ML estimates (not simulated directly):

compound  space group  method  remark  result
monoclinic Cs₃Si₂Te₉  #9  ML-HSE  -  estimated bandgap 1.56 eV
Sb(0001)/BaO(110)  -  ML-r2SCAN+rVV10  this method failed a lab check  work of separation 0.78 J/m^2